Properties predicted by machine learning.

ML-HSE06 predicts that trigonal Ga2InScS6 (space group P3_1) has an electronic permittivity of 5.61.
ML-r2SCAN predicts that orthorhombic Pt2PdCa3 (space group Cmmm) has an estimated band gap of 0.00 eV.
ML-r2SCAN+rVV10 gives Cu3Au(111) on NbN(001) (rock salt structure) (remark: this method failed a lab check) a work of separation of 2.05 J/m².
ML-r2SCAN+rVV10 predicts that amorphous In43S38Te19 (remark: a learned potential made the glass) has a density of 5.22 g/cm³.
ML-r2SCAN gives triclinic Mo4La2O15 (space group P-1) a mean lattice thermal conductivity with one isotope of each element at 300 K by the Boltzmann equation in r2SCAN of 1.01 W/(m K).
ML-r2SCAN gives Na2Mg2Bi(AsO4)3 (space group C2) (remark: without LO-TO splitting) a highest zone-center phonon frequency of 878 cm⁻¹.
ML-HSE06 gives rhombohedral InNaF6 (space group R-3) an electronic permittivity of 1.98.
ML-r2SCAN+rVV10 with HSE06 band edges predicts that monolayer α-In2Se3 (octahedral In down) on VSe2 (remark: this method failed a lab check) has an electron barrier of -0.03 eV.
ML-r2SCAN predicts that CoPF7 (space group P21/m) has a bulk modulus of 25.0 GPa.
ML-HSEsol gives monoclinic WV2Bi2Cs2O12 (space group C2/c) a formation energy of -2.10 eV per atom.
ML-r2SCAN gives monoclinic Pd8Ir2Ti (space group P2/m) an estimated band gap of 0.00 eV.
ML-r2SCAN+rVV10 gives the C15 PrMg2(110)/cubic HfN(100) interface (remark: this method failed a lab check) a work of separation of 1.84 J/m².